Machine-learning estimates for materials that may not exist (not calculations).

Q: What does ML-r2SCAN with HSE06 band edges give for a vacancy on the O sublattice in CdB2O4 [Pbcn] (remark: further charges may be stable)?
A: The acceptor level (0/−1) above Ev is 4.87 eV.

Task: estimate the ML-hybrid DFT (HSE06) result for Li substituting for Mg in Zn2MgN2 [P-3m1] (remark: further charges may be stable).
Answer: acceptor level (0/−1) above Ev 0.00 eV

Task: estimate the ML-r2SCAN with HSE06 band edges result for the H interstitial in MoCu2O4 [Fddd] (remark: further charges may be stable).
Answer: acceptor level (0/−1) above Ev 1.67 eV

Q: What does ML-r2SCAN with HSE06 band edges give for a Fe antisite on the S site in AlFeCoS4 [P4_122] (remark: further charges may be stable)?
A: The acceptor level (0/−1) above Ev is 1.43 eV.

Task: estimate the ML-hybrid DFT (HSE06) result for F on S's site in Sr3CdGa6S13 [F222] (remark: further charges may be stable).
Answer: acceptor level (0/−1) above Ev 2.62 eV

Q: What does ML-r2SCAN+rVV10 with HSE06 band edges give for O substituting for Cl in double perovskite ErNaCs2Cl6 (remark: further charges may be stable; 4f levels left out)?
A: The acceptor level (0/−1) above Ev is 2.46 eV.

Task: estimate the ML-hybrid DFT (HSE06) result for an Au antisite on the Pb site in Au2PbF8 [P2_1/c] (remark: further charges may be stable).
Answer: acceptor level (0/−1) above Ev 2.53 eV

Task: estimate the ML-r2SCAN+rVV10 with HSE06 band edges result for N substituting for S in DyCsS4 [P4/nbm] (remark: further charges may be stable; 4f levels left out).
Answer: acceptor level (0/−1) above Ev 0.64 eV